# Neural-network predictions for possibly hypothetical materials (not simulated directly)

Task: estimate the ML-r²SCAN+rVV10 result for a-Zr0.87Al0.13O1.07N0.576 (remark: a learned potential made the glass).
Answer: formation energy -2.87 eV/atom